Estimates, from a fitted model

For each compound: ML-estimated temperature of fusion [kelvin]; ML-estimated room-temperature thermal conductivity [W/(m K)]; ML-estimated formation enthalpy [eV/atom]; ML-estimated Young's modulus [GPa]; ML-estimated Debye temperature [K]
ZrBr₂.₈₄₁₃I₀.₀₂₈₇ | 866 1.3 -1.61 24.7 151
NaBiF4 | 919 1.1 -2.61 64 283
Cs3Nb2Ag3S8 | 1129 0.66 -1.02 25.3 166
niobium antimonide Nb₅Sb₁₃ (Cmmm) | 1474 8 -0.28 152 305
Ga-Ni compound Ga₃Ni | 802 32 -0.31 139 350
samarium scandium gold selenide Sm₈Sc₂Au₄Se₂₁ | 1458 0.66 -1.47 76 216
lithium cobalt palladium oxide Li₀.₆₇Co₀.₇Pd₀.₃O₂ | 1308 5.1 -1.44 159 474
Cr₈Ni₃GeO₁₆ | 2145 5.6 -2.12 208 579
LuSb₃F₁₂ | 712 0.8 -2.84 40.7 230
ytterbium disilicide | 1574 21 -0.55 127 355
tungsten platinum silicide WPtSi | 1892 8 -0.40 267 326
caesium aluminium hydride | 519 2.2 -0.31 13.8 189
mercurous hydride | 349 10 0.18 21.3 113
gadolinium antimonide GdSb₂ | 1492 8 -0.86 78 211
Gd-In compound Gd₃In₂ | 1519 4.0 -0.56 67 186
Tl4HgSe3 | 785 0.36 -0.32 25.4 105
LaTeGa (P63/mmc) | 1585 3.6 -1.23 76 231
TlBi(AsS₃)₂ | 790 0.60 -0.25 34.6 185
Cr-Sn-Rh compound CrSnRh | 1451 4.3 -0.29 134 298
rubidium silver antimonide RbAg₂Sb | 923 0.9 -0.24 27.4 137
GaAs₃O₉ | 1050 5.5 -1.55 80 375
Lu3Ga5O12 | 2114 7.4 -2.91 234 505
GaBr3N2 | 357 1.2 -0.46 14.4 130
potassium neodymium bromide K₂NdBr₅ | 859 0.57 -2.16 22.4 155